Machine-learning estimates, not calculations

{"compound": "wurtzite ZnO", "space_group": "P63mc", "system": "Ga_Zn-Ta_Zn complex", "method": "ML-HSE06", "binding energy (positive if they attract) (Fermi level at the valence band's top) [eV]": -1.26}
{"compound": "BeO", "space_group": "P63mc", "system": "Cl_O-V_O pair with charge +1, wurtzite", "method": "ML-predicted r2SCAN", "long-range migration barrier [eV]": 5.04}
{"compound": "monoclinic ZrO2", "system": "Na_Zr substitutional defect in the first coordination shell of the F-on-O substitution", "method": "ML-HSE06", "remark": "shallow levels aren't counted", "0/-2 thermodynamic level (from VBM) [eV]": 1.47}
{"compound": "anatase TiO2", "system": "Sr on the Ti sublattice with the Hf-on-Ti substitution as its nearest neighbour", "method": "surrogate HSE06", "binding energy (positive if they attract) (Hf_Ti(0) + Sr_Ti(+1) → Hf_Ti–Sr_Ti(+1)) [eV]": -0.04}
{"compound": "wurtzite GaN", "system": "Ta atom occupying a Ga site beside Se on the N site", "method": "estimated HSE06", "charge-conserving binding energy for Se_N(+1) + Ta_Ga(+2) → Se_N–Ta_Ga(+3) [eV]": -1.15}
{"compound": "HfO2", "space_group": "P21/c", "system": "vacancy-mediated N diffusion, monoclinic, on O's site, paired with a vacancy of O, charge +1", "method": "ML-predicted r2SCAN", "kinetic barrier to long-range diffusion [eV]": 2.26}
{"compound": "bulk hexagonal BN", "system": "Mg_B-Zn_B complex", "method": "ML-estimated HSE06", "remark": "shallow levels aren't counted", "energy of the -1/-2 transition above the valence band top [eV]": 3.53}
{"compound": "SiC", "system": "-1 state of the Bi_Si-V_Si pair, 4H", "method": "surrogate HSE06", "migration barrier [eV]": 4.49}
{"compound": "2H-MoS2", "space_group": "P63/mmc", "system": "Re_Mo-Cl_i pair", "method": "ML-predicted HSE06", "remark": "shallow levels aren't counted", "transition level above valence band (+1/0) [eV]": 0.58}
{"compound": "cubic diamond (C)", "system": "first-neighbour pair formed by the Bi_C substitutional defect and Cl at an interstitial site", "method": "ML-predicted HSE06", "binding energy of the neutral pair [eV]": 2.1}
{"compound": "α-Al2O3", "space_group": "R-3c", "system": "nearest-neighbor pair of an extra, interstitial N atom and Na at an Al site", "method": "ML-predicted HSE06", "binding energy (positive if they attract) (Na_Al(0) + N_i(+2) → Na_Al–N_i(+2)) [eV]": 1.85}
{"compound": "CdTe", "system": "+3 state of Br in interstitial configuration, zinc-blende", "method": "ML-estimated r2SCAN", "migration barrier [eV]": 1.24}
{"compound": "zinc-blende GaAs", "system": "complex of Mg at a Ga site and a Mn interstitial", "method": "estimated HSE06", "charge-neutral pair binding energy [eV]": 1.41}
{"compound": "rock-salt MgO", "system": "nearest-neighbor pair of a Fe atom at an interstitial site and S replacing an O atom", "method": "ML-predicted HSE06", "remark": "shallow levels aren't counted", "position of the +1/0 level above the VBM [eV]": 4.8}
{"compound": "tetragonal rutile SnO2", "system": "interstitial Mn in the first coordination shell of Cu at a site normally held by Sn", "method": "ML-HSE06", "remark": "shallow levels aren't counted", "E(+3/+2) − E_VBM [eV]": 0.03}
{"compound": "rhombohedral LaAlO3", "space_group": "R-3c", "system": "Si at a site normally held by La paired with a single Mo atom replacing La at nearest-neighbour distance", "method": "estimated HSE06", "binding energy (positive if they attract) (between neutral defects) [eV]": 0.77}
{"compound": "wurtzite AlN", "space_group": "P63mc", "system": "1NN complex of the S_N substitutional defect with Na at a site normally held by Al", "method": "ML-estimated HSE06", "complex binding energy for total charge +1 [eV]": 0.79}
{"compound": "β-Ga2O3", "system": "V_Ga vacancy paired with a Na interstitial", "method": "ML-predicted HSE06", "energy released by the reaction v_Ga(-3) + Na_i(+1) → v_Ga–Na_i(-2) [eV]": 2.72}
{"compound": "SiGe, ordered as zinc blende (the real alloy is random)", "system": "nearest-neighbor pair of a fluorine interstitial and oxygen at a germanium site", "method": "ML-predicted HSE06", "binding energy (Fermi level at the conduction band's bottom) [eV]": 1.37}
{"compound": "GeO2", "space_group": "P3121", "system": "C migration by the interstitial mechanism, α-quartz, charge -2", "method": "estimated HSE06", "diffusion barrier [eV]": 1.83}
{"compound": "cubic Sc2O3", "space_group": "Ia-3", "system": "Li on Sc's site next to Mo on Sc's site", "method": "surrogate HSE06", "stabilization energy of the pair in Li_Sc(-1) + Mo_Sc(+3) → Li_Sc–Mo_Sc(+2) [eV]": 1.11}
{"compound": "CaF2", "space_group": "Fm-3m", "system": "interstitial S carrying total charge +2, fluorite-type", "method": "estimated r2SCAN", "energy barrier for diffusion (excluding formation) [eV]": 1.24}
{"compound": "bulk 2H-WS2", "system": "P on S's site next to Re on W's site", "method": "surrogate HSE06", "binding energy for E_F pinned at the conduction band's bottom [eV]": 0.18}
{"compound": "BAs", "space_group": "F-43m", "system": "vacancy-mediated carbon diffusion, zinc-blende, on B's site, paired with a vacancy of B, charge 0", "method": "estimated r2SCAN", "migration enthalpy [eV]": 3.75}
{"compound": "hexagonal La2O3", "system": "Zn_La-Be_i pair", "method": "ML-predicted HSE06", "remark": "shallow levels aren't counted", "transition level above valence band (-1/-3) [eV]": 4.87}